Output of a DFT surrogate for real and hypothetical materials.

| Compound | Method | Remark | Interfacial work of separation [J/m^2] |
|---|---|---|---|
| CaO$_2$H$_2$ (0001) with an AgInO$_2$ (01$\bar{1}$2) overlayer | ML-r2SCAN+rVV10 | this method failed a lab check | 0.60 |
| Si (100) with a SrGd$_2$O$_4$ (001) overlayer | ML-r2SCAN+rVV10 | this method failed a lab check | 1.52 |
| LaSe (100) with a ferroelectric orthorhombic ZrO$_2$ (100) overlayer | ML-r2SCAN+rVV10 | this method failed a lab check | 1.49 |
| P63/mmc Ta4AlC3(0001) on P42/mnm GeO2(100) | ML-r2SCAN+rVV10 | this method failed a lab check | 3.68 |
| cubic HfO$_2$ (111) with an AgBr (100) overlayer | ML-r2SCAN+rVV10 | this method failed a lab check | 0.54 |
| I-4 ZnAl2Te4(100) on P4/nmm BaHI(001) | ML-r2SCAN+rVV10 | this method failed a lab check | 0.12 |
| Sb$_2$Te$_3$ (0001) with a Ca$_2$Al$_2$O$_5$ (010) overlayer | ML-r2SCAN+rVV10 | this method failed a lab check | 0.35 |
| LaMg (110) with a ZnO (10$\bar{1}$0) overlayer | ML-r2SCAN+rVV10 | this method failed a lab check | 2.62 |
| K$_2$Te (110) with a CaF$_2$ (110) overlayer | ML-r2SCAN+rVV10 | this method failed a lab check | 0.49 |
| Sc$_2$C (01$\bar{1}$1) with a Pt (110) overlayer | ML-r2SCAN+rVV10 | this method failed a lab check | 4.69 |
| Pnna BiTaO4(110) on P4/mmm TiAl(101) | ML-r2SCAN+rVV10 | this method failed a lab check | 2.87 |
| trigonal La$_2$O$_3$ (0001) with a Nb (100) overlayer | ML-r2SCAN+rVV10 | this method failed a lab check | 1.74 |